{"formula": "CsW3Sn6N12 (cesium tungsten tin nitride)", "sg": "P-62m", "xc": "ML-r2SCAN meta-GGA", "cohesive energy (E_coh) [eV atom⁻¹]": 4.92}
{"formula": "Y-Rh-Ir compound Y3Rh2Ir", "sg": "P-3m1", "xc": "ML-r2SCAN meta-GGA", "cohesive energy (E_coh) [eV atom⁻¹]": 5.96}
{"formula": "ZnSe2O7", "sg": "P21/c", "xc": "ML-r2SCAN meta-GGA", "cohesive energy (E_coh) [eV atom⁻¹]": 3.50}
{"formula": "Al20Co3Ge5Rh2", "sg": "P6_3", "xc": "ML-r2SCAN meta-GGA", "cohesive energy (E_coh) [eV atom⁻¹]": 4.16}
{"formula": "SrLa2Mn6Si6 (strontium lanthanum manganese silicide)", "sg": "P6_3/mmc", "xc": "ML-r2SCAN meta-GGA", "cohesive energy (E_coh) [eV atom⁻¹]": 4.27}
{"formula": "Tl3USr2S6", "sg": "C2/m", "xc": "ML-r²SCAN+rVV10", "cohesive energy (E_coh) [eV atom⁻¹]": 4.45}
{"formula": "La-Ir-Ni compound La6Ir5Ni", "sg": "Cmmm", "xc": "ML-r2SCAN meta-GGA", "cohesive energy (E_coh) [eV atom⁻¹]": 5.95}
{"formula": "Ga2SiO4Se", "sg": "Pbcm", "xc": "ML-r2SCAN meta-GGA", "cohesive energy (E_coh) [eV atom⁻¹]": 5.08}
{"formula": "Sr3Ti3O6(GaO3)2", "sg": "R3", "xc": "ML-r2SCAN meta-GGA", "cohesive energy (E_coh) [eV atom⁻¹]": 6.03}
{"formula": "BiIn2Se4 (bismuth indium selenide)", "sg": "Imma", "xc": "ML-r²SCAN+rVV10", "cohesive energy (E_coh) [eV atom⁻¹]": 3.15}
{"formula": "Sn-Pd-Al compound Sn2PdAl7", "sg": "P-4m2", "xc": "ML-r2SCAN meta-GGA", "cohesive energy (E_coh) [eV atom⁻¹]": 3.63}
{"formula": "Ca-Zn-Al compound Ca4Zn13Al12", "sg": "I-43m", "xc": "ML-r2SCAN meta-GGA", "cohesive energy (E_coh) [eV atom⁻¹]": 2.61}